Machine-learning estimates, not calculations

- Co2MnGe(111) [Fm-3m]/BAs(111)B [F-43m] junction: estimated r2SCAN+rVV10 (remark: this method failed a lab check: work of separation) work of separation 3.29 J/m²